Estimates, from a fitted model

"hexagonal OsBiBr (P6₃mc, #186)","ML-estimated bulk modulus K","53 gigapascals"